These calculated values have been blurred a little, so none is exact.

Estimated metastable E(+/0) - E_VBM for C on O's site next to interstitial H in HfO2 (Pca21) (approximate HSE06 hybrid DFT): 2.86 eV.
Question: For Bi in place of Si at the interface of GaP on Si(001) (0.84×10¹⁴ per cm²), what is the solute segregation energy ΔE_seg referenced to a bulk-like site in Si in approximate r2SCAN meta-GGA? Answer: 0.0 eV.
With exchange and correlation described by approximate r2SCAN+rVV10 with HSE06 band edges, the valence band offset ΔEv (positive if lower in LaFeO₃) for columbite MgNb₂O₆(100) grown on orthorhombic LaFeO₃(110) is about -0.82 eV.
With approximate r2SCAN meta-GGA, the three-dimensional migration energy for Geᵢ migration in magnesia (MgO) (charge state +2) is about 1.5 eV.
Approximate r2SCAN meta-GGA | the (F_O + Sr_Zr) complex in m-zirconium oxide | lowest obtained energy ΔE_min at 3.75 Å defect spacing and charge -1, measured from the closest-pair configuration | about 0.59 eV
In the case of BiInO3/LaSc0.5Lu0.5O3 on BiInO3(001), the valence band offset ΔEv (positive if lower in LaSc₀.₅Lu₀.₅O₃) from approximate dielectric-dependent hybrid+SOC is about 0.64 eV.
